- Ag(Se) alloy at 450 K: ML-DFT (r2SCAN) grain boundary segregation free energy -0.3 eV
- AgInS$_2$(110)/CoCr$_2$O$_4$(100) heterojunction: ML-r2SCAN+rVV10 with HSE06 band edges valence band offset ΔE$_v$ (positive if lower in CoCr$_2$O$_4$) 0.7 eV
- CsPbCl$_3$(100)/NaF(100) heterojunction, fit 2: ML-r2SCAN+rVV10 with HSE06 band edges valence band offset ΔE$_v$ (positive if lower in NaF) 4.0 eV
- GeHO$_3$(20$\bar{2}$5) surface (R$\bar{3}$, no. 148), from the bulk band edges: ML-DFT (r2SCAN) VBM depth below vacuum 8.5 eV
- Cd in Pt at 550 K: ML-DFT (r2SCAN) grain boundary segregation free energy -0.2 eV
- AsRu$_4$SnTa$_2$(10$\bar{1}$3) surface (P$\bar{3}$m1, no. 164): ML-DFT (r2SCAN) surface energy 1.6 J m-2
- 1L ZrS$_3$ on an Ir(100) electrode: ML-r2SCAN+rVV10 with HSE06 band edges (remark: this method failed a lab check) n-type Schottky barrier 0.3 eV
- InNa$_3$O$_3$ (P2$_1$/c, no. 14): ML-DFT (r2SCAN) ε$_s$ 8
- B$_3$CoTa(1 0 1) surface (Cmcm, no. 63): ML-DFT (r2SCAN) surface energy 2.4 J m-2
- Fe$_2$Nb$_8$Zn(0 0 1) surface (C2/m, no. 12): ML-DFT (r2SCAN) electron work function 4.2 eV
- Au$_3$In/AlGaN$_2$(000$\bar{1}$): ML-DFT (r2SCAN) interfacial energy γ 1.5 J m-2
- amorphous Sn$_{0.53}$Se$_{0.34}$As$_{0.13}$: ML-DFT (r2SCAN) (remark: a learned potential made the glass) total dielectric constant (electronic + ionic) 33
- C$_{21}$P$_4$Ti$_{14}$W$_4$Y$_6$(1 0 $\bar{1}$) surface (P2/m, no. 10): ML-DFT (r2SCAN) electron work function 3.9 eV
- CuS$_8$ScW$_2$ (P$\bar{1}$, no. 2): ML-DFT (r2SCAN) hole effective mass 1.7 m_0
- K$_2$O$_8$Pt$_3$(2 0 $\bar{1}$) surface (C2/m, no. 12): ML-DFT (r2SCAN) electron work function 4.6 eV
- C$_6$Ca$_2$FN$_6$Na$_3$O$_6$ (P6$_3$/m, no. 176), at T = 300 K: ML-DFT (r2SCAN) lattice thermal conductivity without isotope scattering 1.3 W/(m·K)
- B$_2$BeGa$_4$Sc$_2$(01$\bar{1}$1) surface (P3, no. 143): ML-r2SCAN+rVV10 surface energy 1.5 J m-2
- BaLa2O4 (P2/m): ML-DFT (r2SCAN) electronic dielectric constant 4.0
- Zn(0001) on Nb2C(0001) (anti-CdI2 structure): ML-r2SCAN+rVV10 (remark: this method failed a lab check) ideal work of separation (W$_{sep}$) 3.4 J m-2
- NaTlF4 (P21/c), at 300 K: ML-r2SCAN+U lattice thermal conductivity without isotope scattering 1.3 W/(m·K)
- LuSiZn (P$\bar{6}$2m, no. 189): ML-DFT (r2SCAN) compression modulus 98 GPa
- amorphous SiO$_2$/HfO$_2$ interface modified by an oxide layer of 75 at.% Mo and 25 at.% Te on a cation basis: ML-DFT (r2SCAN) (remark: a learned potential made the glass; this method failed a lab check; the HfO2 is largely crystalline) threshold voltage shift ΔV$_{th}$ -0.49 V
- CuO$_8$RbS$_2$ (Fm$\bar{3}$m, no. 225): ML-hybrid DFT (HSE06) predicted VBM–CBM gap 1.8 eV
- LiPbPt (F$\bar{4}$3m, no. 216): ML-hybrid DFT (HSE06) predicted VBM–CBM gap 0.0 eV
- Cr$_9$Hf$_4$Ti$_2$ (P1, no. 1): ML-DFT (r2SCAN) predicted VBM–CBM gap 0.0 eV
- Ca$_3$O$_{16}$SeTa$_3$Ti (P$\bar{1}$, no. 2): ML-r2SCAN and HSE06 ε$_s$ 18
- P21/m Ta2Se3(10-1) on P21/c Ba2TiO4(001): ML-r2SCAN+rVV10 with HSE06 band edges (remark: this method failed a lab check) n-type Schottky barrier 3.9 eV
- amorphous SiO2/HfO2 with an oxide layer of 50% Nd and 50% Zr: ML-DFT (r2SCAN) (remark: a learned potential made the glass; this method failed a lab check; the HfO2 is largely crystalline) threshold voltage shift ΔV$_{th}$ -0.35 V
- amorphous Sn$_{0.43}$Ga$_{0.41}$Zn$_{0.16}$O$_{1.64}$: ML-r2SCAN+rVV10 (remark: a learned potential made the glass) formation energy -1.8 eV per atom
- Zr3V2IrC2 (P3m1): ML-DFT (r2SCAN) (remark: without LO-TO splitting) highest Γ-point phonon frequency 609 1/cm
- tetragonal Ca$_3$Mn$_2$Ge$_3$O$_{12}$ garnet: ML-r2SCAN+U CBM effective mass 14 m_0
- Cr$_3$Fe$_{12}$Hf$_3$MgSi$_5$ (Pbam, no. 55): ML-DFT (r2SCAN) predicted VBM–CBM gap 0.0 eV